Machine-learning estimates, not calculations

crystal & symmetry & case & functional & remark & result \\
\hline
4H-SiC & P63mc & Bi_C-Sn_C complex & ML-predicted HSE06 & - & fixed-charge binding energy for Bi_C(+1) + Sn_C(0) → Bi_C–Sn_C(+1) -0.13 eV \\
La2O3 & P-3m1 & Cl migration by the interstitial mechanism, hexagonal, charge +1 & estimated HSE06 & - & activation energy for migration 1.3 eV \\
h-BN & - & substitutional Mo on the B sublattice paired with substitutional P on the B sublattice & ML-HSE06 & shallow levels aren't counted & ε(+2/+1) − E_V 2.34 eV \\
diamond cubic Si & Fd-3m & interstitial N next to interstitial Si & estimated HSE06 & shallow levels aren't counted & +1/-1 ionization level above the VBM 1.09 eV \\
GaSb & F-43m & Bi migration by the interstitial mechanism, zinc-blende, charge +3 & surrogate r2SCAN & - & migration energy 1.44 eV \\
rhombohedral LaAlO3 & - & B_La-La_i complex & ML-predicted HSE06 & shallow levels aren't counted & +1/0 level, VBM-referenced 4.21 eV \\
Y2O3 & - & Pd(i), q = +1, bixbyite & ML-estimated HSE06 & - & migration barrier 0.95 eV \\
monoclinic ZrO2 & P21/c & first-neighbour pair formed by interstitial N and Be occupying one Zr site & ML-estimated HSE06 & shallow levels aren't counted & +3/+1 level relative to the VBM 1.11 eV \\
Hf0.5Zr0.5O2 in hafnia's polar orthorhombic form, with Hf and Zr in alternate (001) planes & - & single Hf atom replacing Zr next to Te at a site normally held by O & ML-predicted HSE06 & - & E_B (neutral) 0.29 eV \\
monoclinic HfO2 & - & nearest-neighbour configuration of an interstitial Mn atom and substitutional Sc on the Hf site & surrogate HSE06 & shallow levels aren't counted & transition level above valence band (+2/+1) 2.26 eV \\
α-Al2O3 & - & substitutional sulfur on the oxygen sublattice beside hafnium at an aluminum site & ML-predicted HSE06 & - & binding energy (positive if they attract) (between neutral defects) 0.36 eV \\
rutile SnO2 & - & B_Sn-Sc_Sn complex & ML-estimated HSE06 & shallow levels aren't counted & transition level above valence band (0/-1) 1.32 eV \\
zinc-blende GaAs & - & interstitial Cl next to an extra, interstitial Ni atom & surrogate HSE06 & - & equilibrium binding energy at the conduction band's bottom 0.39 eV \\
cuprite Cu2O & - & extra Li atom between lattice sites paired with a single H interstitial at nearest-neighbour distance & ML-HSE06 & - & reaction energy gain for H_i(-1) + Li_i(+1) → H_i–Li_i(0) 1.09 eV \\
CdTe & F-43m & migration of interstitial Hf, zinc-blende, charge 0 & ML-predicted HSE06 & - & rate-limiting migration barrier 1.19 eV \\
α-quartz SiO2 & - & substitutional F on the O sublattice next to an O atom at an interstitial site & ML-estimated HSE06 & - & fixed-charge binding energy for F_O(+1) + O_i(-2) → F_O–O_i(-1) 5.5 eV \\